Machine-learning estimates, not calculations

Formula  Functional  Remark  Work of separation [J/m²]
orthorhombic AuSn₄(110) on top of cubic cadmium telluride (100)  estimated r2SCAN+rVV10  this method failed a lab check: work of separation  0.69
Pm-3m CoAl(110) on P63mc MoN(11-20)  estimated r2SCAN+rVV10  -  3.29
Pnma Ni2Ge(101) on R-3m Sb(0001)  estimated r2SCAN+rVV10  -  1.38
tetragonal CuAu(001) on top of cubic strontium chloride (111)  estimated r2SCAN+rVV10  this method failed a lab check: work of separation  0.57
hexagonal Pt₂Si₃(0001) on top of orthorhombic BaCu₄S₃(010)  estimated r2SCAN+rVV10  this method failed a lab check: work of separation  1.06
I4/mmm NbPd3(001) on Fd-3m Fe3O4(100)  estimated r2SCAN+rVV10  -  2.68
cubic PrMg(110) on top of orthorhombic Ti₃B₄(001)  estimated r2SCAN+rVV10  -  2
Ir(001) on SrMoO3(110) (cubic perovskite structure)  estimated r2SCAN+rVV10  this method has passed no lab check, and failed one on pairs that react  2.86
hexagonal Pm(0001) on top of cubic LaMg(110)  estimated r2SCAN+rVV10  -  1.86
Nb-terminated 211 MAX-type Nb₂AlC(0001)/bismuth(0001) interface  estimated r2SCAN+rVV10  this method has passed no lab check, and failed one on pairs that react  2.13
tetragonal MnIr(110) on top of rhombohedral BiAlO₃(11-20)  estimated r2SCAN+rVV10  this method failed a lab check: work of separation  2.41
orthorhombic BaCu₄S₃(011) on top of orthorhombic germanium selenide (100)  estimated r2SCAN+rVV10  -  0.48
R-3m CdCl2(0001) on P63/mmc InSe(0001)  estimated r2SCAN+rVV10  -  0.23
Li-terminated γ-LiAlO2-type lithium aluminate (101)/titanium aluminide (101) interface  estimated r2SCAN+rVV10  this method failed a lab check: a work of adhesion's change between two substrates  1.14
orthorhombic titanium monoboride (001) on top of cubic LuPd(100)  estimated r2SCAN+rVV10  -  3.8
P-4m2 CdZnTe2(100) [zincblende (110)] on F-43m GaSb(110)  estimated r2SCAN+rVV10  -  1.02
orthorhombic Zr₂Se(100) on top of cubic mercury polonide (110)  estimated r2SCAN+rVV10  -  1.85
tetragonal V₃B₂(201) on top of cubic Co₂MnGa(110)  estimated r2SCAN+rVV10  -  5.19
hexagonal magnesium diboride (0001) on top of cubic Ba₃SnO(100)  estimated r2SCAN+rVV10  -  2.35
cubic TiRu(100) on top of cubic yttrium dihydride (111)  estimated r2SCAN+rVV10  -  3.12
I41/amd BaCu2O2(001) on I4mm Pb2ZrTiO6(100) [perovskite (110)]  estimated r2SCAN+rVV10  -  1.31
Pm-3m PrHg(110) on Pm-3m SrHg(110)  estimated r2SCAN+rVV10  -  1.63
cubic yttrium dihydride (111) on top of cubic aluminum(100)  estimated r2SCAN+rVV10  -  1.51
cubic actinium(100) on top of tetragonal tin(IV) fluoride (001)  estimated r2SCAN+rVV10  this method failed a lab check: work of separation  6.54
monoclinic manganese phosphorus trisulfide (001) on top of cubic copper(I) iodide (110)  estimated r2SCAN+rVV10  -  0.19
orthorhombic zirconia(100) on top of hafnium oxide (010) [Pbca]  estimated r2SCAN+rVV10  -  3.62
cubic LaRh₂(100) on top of tetragonal yttrium disilicide (001)  estimated r2SCAN+rVV10  -  4.02
Ce(111) on Mo-ended Mo3Si(001) (A15 structure)  estimated r2SCAN+rVV10  this method has passed no lab check, and failed one on pairs that react  3.42
tetragonal Ca₄Sb₂O(001) on top of tetragonal zinc antimonate (100)  estimated r2SCAN+rVV10  -  1.26
P63/mmc Os(0001) on R-3c Al6Ge5(11-20)  estimated r2SCAN+rVV10  this method failed a lab check: work of separation  3.85
hexagonal yttrium disilicide (10-11) on top of hexagonal lithium niobite (0001)  estimated r2SCAN+rVV10  this method failed a lab check: work of separation  0.61
orthorhombic YCuS₂(001) on top of rhombohedral RbErO₂(10-14)  estimated r2SCAN+rVV10  -  0.68